Provenance: each value below was estimated by a machine-learned model emulating the named method, and none was calculated or measured. Some random noise has been added.

Turning to the Cd(0001)/Al2O3(100) (β-gallia structure) junction incorporating N impurities at 6.1e14 cm⁻² (remark: not checked against measurements), the ML-estimated r2SCAN film-substrate work of separation (including relaxation, with the impurity remaining on the surface where it is more stable) amounts to 0.29 J/m2.
For the work of separation of Cr(110) on LaScO3(100) (orthorhombic perovskite structure) with a sheet density of 1.2e15 F atoms per cm² trapped beneath the film (remark: this method failed a lab check: a work of adhesion's change between two substrates), ML-estimated r2SCAN+rVV10 yields about 1.2 J/m2.
The relaxed separation energy per unit area for Fe(110)/Al-ended γ-LiAlO2-type LiAlO2(101) with F at a coverage of 3/4 ML between film and substrate (remark: not checked against measurements), according to ML-estimated r2SCAN, is about 0.8 J/m2.
This section concerns the Al(111)/β-silicon nitride-type Si3N4(10-10) interface after the addition of N at a coverage of 0.64 ML (remark: this method failed its lab check), whose interfacial work of separation in ML-estimated r2SCAN+rVV10 is 2.62 J/m².
Within the ML-estimated r2SCAN+rVV10 approximation, the relaxed work of separation for Pb-ended PbTiO3(100) (tetragonal perovskite structure) coated with Re(0001), with S at 0.40 monolayer coverage at the boundary (remark: this method failed a lab check: a work of adhesion's change between two substrates) takes the value 0.48 J/m2.
In ML-estimated r2SCAN, the relaxed separation work (lower of the values for leaving the impurity on the film or on the substrate) associated with Ir(001) deposited over Cl at 2.7 atoms per nm² on rutile-type IrO2(101) (remark: not checked against measurements) is 1.1 J/m2.
Method: ML-estimated r2SCAN+rVV10; property: work of separation after relaxation; structure: Ti(0001) bonded to TiB(210) (FeB structure) with 12.8 atoms/nm² of Al in between (remark: this method has passed no lab check, and failed one on pairs that react); value: 3.9 J/m2.
The interfacial work of separation (both surfaces relaxed, impurity retained by the one that binds it more strongly) that ML-estimated r2SCAN assigns to the Pt(001)-on-zircon-type ZrSiO4(100) interface carrying 11.4 atoms of Cl per square nanometre (remark: not checked against measurements) is about 0.1 J/m².
Here the work of separation after relaxation for the Au(111)/NbN(001) (rock salt structure) boundary decorated with S at an areal density of 2.8 nm^-2 (remark: not checked against measurements) is given by ML-estimated r2SCAN as 0.4 J/m².
In the ML-estimated r2SCAN+rVV10 description of bixbyite-type Sc2O3(110) coated with Zr(0001), with N at 5.1 atoms per nm² at the boundary (remark: this method failed a lab check: a work of adhesion's change between two substrates), the interfacial work of separation (both surfaces relaxed, impurity retained by the one that binds it more strongly) is 2.2 J/m².
